# Output of a DFT surrogate for real and hypothetical materials (not calculations)

Calculations on glassy As0.36Sb0.16S0.48 with ML-r2SCAN+D3 (remark: a learned potential made the glass) yield an energy of formation of -0.07 eV per atom.
Calculations on glassy GaTiOxNy (Ga:Ti = 73:27, O:N = 86:14) with ML-DFT (r2SCAN) (remark: a learned potential made the glass) yield an energy of formation of -2.23 eV per atom.
With ML-DFT (r2SCAN), we obtain for glassy SiTaLaOxNy (Si:Ta:La = 94:3:3, O:N = 78:22) (remark: a learned potential made the glass) an energy of formation of -2.44 eV per atom.
With ML-DFT (r2SCAN), we obtain for glassy Si0.62La0.22Ta0.09Ti0.07O1.935 (remark: a learned potential made the glass) an energy of formation of -3.12 eV per atom.
Calculations on glassy As0.21Sb0.09Te0.7 with ML-r2SCAN+D3 (remark: a learned potential made the glass) yield an energy of formation of 0.10 eV per atom.
Calculations on glassy Mg0.5Ge0.37Y0.13O1.435 with ML-DFT (r2SCAN) (remark: a learned potential made the glass) yield an energy of formation of -2.68 eV per atom.
With ML-DFT (r2SCAN), we obtain for amorphous Si71Mg17Sc12 oxynitride with 14% N (remark: a learned potential made the glass) an energy of formation of -2.70 eV per atom.
With ML-r2SCAN+D3, we obtain for glassy Ga0.15Ge0.22Si0.09S0.54 (remark: a learned potential made the glass) an energy of formation of -0.41 eV per atom.
With ML-r2SCAN+D3, we obtain for glassy Ge0.12Si0.1As0.11Se0.29S0.38 (remark: a learned potential made the glass) an energy of formation of -0.26 eV per atom.
Calculations on glassy Ge0.19Se0.43S0.38 with ML-r2SCAN+D3 (remark: a learned potential made the glass) yield an energy of formation of -0.10 eV per atom.
With ML-r2SCAN+D3, we obtain for glassy Ge0.22S0.78 (remark: a learned potential made the glass) an energy of formation of -0.15 eV per atom.
Calculations on glassy Si0.61Y0.21Mg0.18O1.715 with ML-DFT (r2SCAN) (remark: a learned potential made the glass) yield an energy of formation of -3.11 eV per atom.
Calculations on glassy Ga0.18Te0.69Se0.13 with ML-r2SCAN+D3 (remark: a learned potential made the glass) yield an energy of formation of -0.11 eV per atom.
With ML-DFT (r2SCAN), we obtain for glassy Si0.54Ta0.39Y0.07O2.16 (remark: a learned potential made the glass) an energy of formation of -2.99 eV per atom.
Calculations on amorphous Si14Ge23Se63 with ML-r2SCAN+D3 (remark: a learned potential made the glass) yield an energy of formation of -0.26 eV per atom.
With ML-DFT (r2SCAN), we obtain for glassy Si0.81Al0.19O1.905 (remark: a learned potential made the glass) an energy of formation of -2.93 eV per atom.
With ML-r2SCAN+D3, we obtain for amorphous Ga24Si6Te70 (remark: a learned potential made the glass) an energy of formation of -0.13 eV per atom.
Calculations on glassy SrAlGeOxNy (Sr:Al:Ge = 37:32:31, O:N = 80:20) with ML-DFT (r2SCAN) (remark: a learned potential made the glass) yield an energy of formation of -2.48 eV per atom.
With ML-r2SCAN+D3, we obtain for glassy Sn0.22Sb0.22Se0.56 (remark: a learned potential made the glass) an energy of formation of -0.25 eV per atom.
With ML-DFT (r2SCAN), we obtain for glassy SiLaOxNy (Si:La = 51:49, O:N = 67:33) (remark: a learned potential made the glass) an energy of formation of -2.69 eV per atom.
Calculations on glassy Si0.75Al0.22La0.03O1.875 with ML-DFT (r2SCAN) (remark: a learned potential made the glass) yield an energy of formation of -2.97 eV per atom.
With ML-r2SCAN+D3, we obtain for glassy Se0.09S0.91 (remark: a learned potential made the glass) an energy of formation of 0.00 eV per atom.
With ML-r2SCAN+D3, we obtain for glassy Ge0.26Sb0.05Te0.61Se0.08 (remark: a learned potential made the glass) an energy of formation of 0.03 eV per atom.
With ML-r2SCAN+D3, we obtain for glassy Ge0.14Se0.86 (remark: a learned potential made the glass) an energy of formation of -0.03 eV per atom.
Calculations on glassy As0.11Te0.06S0.83 with ML-r2SCAN+D3 (remark: a learned potential made the glass) yield an energy of formation of 0.04 eV per atom.
Calculations on glassy Ge0.37Te0.38Se0.25 with ML-r2SCAN+D3 (remark: a learned potential made the glass) yield an energy of formation of -0.03 eV per atom.
With ML-r2SCAN+D3, we obtain for amorphous S10Si7Te76Se7 (remark: a learned potential made the glass) an energy of formation of 0.03 eV per atom.
Calculations on glassy Ga0.08As0.48Se0.17S0.27 with ML-r2SCAN+D3 (remark: a learned potential made the glass) yield an energy of formation of -0.11 eV per atom.
With ML-DFT (r2SCAN), we obtain for glassy SiAlTiOxNy (Si:Al:Ti = 61:30:9, O:N = 84:16) (remark: a learned potential made the glass) an energy of formation of -2.64 eV per atom.
With ML-DFT (r2SCAN), we obtain for glassy Si0.52Ta0.48O2.24 (remark: a learned potential made the glass) an energy of formation of -2.92 eV per atom.
With ML-r2SCAN+D3, we obtain for glassy As0.38Sb0.04S0.58 (remark: a learned potential made the glass) an energy of formation of -0.07 eV per atom.
With ML-DFT (r2SCAN), we obtain for amorphous SiO2-La2O3 (molar ratio 92.5:7.5) (remark: a learned potential made the glass) an energy of formation of -3.03 eV per atom.